# Neural-network predictions for materials that may not exist

ML-DFT (r2SCAN) run on In2AlP3 (Imm2) finished: electronic permittivity by r2SCAN = 8.7
ML-r2SCAN and r2SCAN+rVV10 run on rhombohedral Bi3ScTe6 (R-3m) finished: electronic permittivity = 17.9
ML-hybrid DFT (HSE06) run on trigonal Ba3Ga2O8Si (P-3m1) finished: electronic permittivity = 3.40
ML-DFT (r2SCAN) run on triclinic C22H24O4S2 (P-1) finished: electronic permittivity = 2.89
ML-r2SCAN and r2SCAN+rVV10 run on CaSn2S5 (Pmmn) finished: electronic permittivity = 5.73
ML-hybrid DFT (HSE06) run on rhombohedral Co3O7Zn (R-3) finished: electronic permittivity = 7.37
ML-DFT (r2SCAN) run on pyrochlore calcium pyroniobate finished: electronic permittivity by r2SCAN = 5.21
ML-hybrid DFT (HSE06) run on bandylite (BClCuH4O4) finished: electronic permittivity = 2.82
ML-DFT (r2SCAN) run on Cs2Hg3Ge2S8 (C2) finished: electronic permittivity by r2SCAN = 4.88
ML-hybrid DFT (HSE06) run on tetragonal Cl6Sr2V (P42/mnm) finished: electronic permittivity = 2.68
ML-DFT (r2SCAN) run on Na3NO4 (Pnma) finished: electronic permittivity by r2SCAN = 2.31
ML-DFT (r2SCAN) run on monoclinic Ba4Ca6GeN12Sn3 (P21) finished: electronic permittivity by r2SCAN = 5.66
ML-DFT (r2SCAN) run on orthorhombic CaH18Ru3Sr5 (Imm2) finished: electronic permittivity = 4.43
ML-hybrid DFT (HSE06) run on tetragonal Hf7N2O11 (I-4m2) finished: electronic permittivity = 4.71
ML-hybrid DFT (HSE06) run on monoclinic Ga3Na2S13Sr3Th (C2/m) finished: electronic permittivity = 4.72
ML-hybrid DFT (HSE06) run on hexagonal GaLa3O9W (P63) finished: electronic permittivity = 4.09
ML-hybrid DFT (HSE06) run on cubic NaO8Ta3 (Ia-3) finished: electronic permittivity = 4.56
ML-hybrid DFT (HSE06) run on monoclinic Be2N4SiSn (Pc) finished: electronic permittivity = 4.81
ML-DFT (r2SCAN) run on NaCd2AlTe4 (I-42m) finished: electronic permittivity = 6.29
ML-hybrid DFT (HSE06) run on cubic CdLiP (F-43m) finished: electronic permittivity = 8.8
ML-hybrid DFT (HSE06) run on Cs4K5Rb6Er5F30 (P1) finished: electronic permittivity = 1.97
ML-DFT (r2SCAN) run on monoclinic Ba2K3NpS6 (C2/m) finished: electronic permittivity by r2SCAN = 4.47
ML-hybrid DFT (HSE06) run on monoclinic MnO16Po7 (C2) finished: electronic permittivity = 5.88
ML-r2SCAN+U and HSE06 run on CoFe2O4 (Imma) finished: electronic permittivity = 5.44